FeUO4 (Pca2_1, no. 29)
functional: ML-r2SCAN+U shifted to the HSE06 gap
refractive index at 589 nm (along c): 2.56

CrCo5Sc4 (P4/mmm, no. 123)
functional: ML-r2SCAN meta-GGA
remark: probably metallic, and in good metals electrons carry most of the heat
minimum lattice thermal conductivity: 1.20 W/(m K)

Ce2Zr3Pd2Pt3F30 (I-42d, no. 122)
functional: ML-r2SCAN+U
Curie Weiss temperature: -17 K

ErNi2ScO5 (Pmc2_1, no. 26)
functional: ML-r2SCAN+U
remark: 4f levels left out
predicted least direct gap: 3.12 eV

Zr2InC (P6_3/mmc, no. 194)
functional: ML-r2SCAN meta-GGA
vibrational free energy (50 K): 47.2 meV/atom

Zr6RuSi2 (P-62m, no. 189)
functional: ML-r2SCAN meta-GGA
highest plasma frequency: 4.11 eV

Pt2In2P5 (I4/mmm, no. 139)
functional: ML-r2SCAN+rVV10
volume: 18.7 Å³/atom

InMo3F12 (P31m, no. 157)
functional: ML-r2SCAN meta-GGA
electronic polarisability: 21.2 Å³ per formula unit

Li4Be3O5 (Imm2, no. 44), at 300 K
functional: ML-r2SCAN meta-GGA
lattice thermal conductivity (c): 12.6 W/(m K)

a-Sb17Ge17Se66
functional: ML-r2SCAN+rVV10
remark: a learned potential made the glass
mean bond length: 2.484 Å

AgInS2 (I-42d, no. 122), native In interstitial (In_i)
functional: ML-r2SCAN with HSE06 band edges
remark: further charges may be stable
transition level below conduction band (+1/0): 0.00 eV

Ba2Sc2NiSb2O11 (P-1, no. 2)
functional: ML-r2SCAN meta-GGA
refractive index: 1.97

Y5TaIn15Mo3 (P3m1)
functional: ML-r2SCAN meta-GGA
Debye temperature: 268 K

MgCrF6 (R-3), at 300 K
functional: ML-r2SCAN+U
lattice thermal conductivity: 6.3 W/(m K)

a-P2Se98
functional: ML-r2SCAN+rVV10
remark: a learned potential made the glass
mean bond length: 2.353 Å

Na2MgPuTe4 (P2/m, no. 10)
functional: ML-r2SCAN shifted to the HSE06 gap
efficiency of an ideal solar cell 0.5 μm thick by direct absorption: 20.9 %

PdPtZnGa (F-43m, no. 216)
functional: ML-r2SCAN meta-GGA
elastic constant (C44): 71.3 GPa

Ba2RhGa (R3m, no. 160)
functional: ML-r2SCAN meta-GGA
absorption of a small sphere in water (700 to 1350 nm): 9.0 μm²/μm³

DyY3 (Fm-3m, no. 225)
functional: ML-r2SCAN meta-GGA
reflectance (550 nm): 50.2 %

SrCdOS (Cmcm, no. 63), neutral missing S atom (v_S), S-rich
functional: ML-r2SCAN meta-GGA
unrelaxed formation energy: 3.78 eV

Cs2CaV2O7 (R-3m, no. 166)
functional: ML-r2SCAN shifted to the HSE06 gap
onset of direct absorption at 10 per μm: 5.28 eV

orthorhombic LaYO3(100)/tetragonal BaCu2O2(112) stack
functional: ML-r2SCAN+rVV10
shortest distance across: 1.90 Å

Ti3Pt7 (C2/m, no. 12)
functional: ML-r2SCAN meta-GGA
resistivity times mean free path: 29.6 ×10⁻¹⁶ Ω m²

LaMgPt2 (Pnma, no. 62)
functional: ML-r2SCAN meta-GGA
states at the Fermi level: 0.411 per eV per atom